{"formula": "Cs2PaF7", "sg": "C2/c", "xc": "ML-HSE", "estimated lowest direct bandgap including spin-orbit interaction [eV]": 6.03}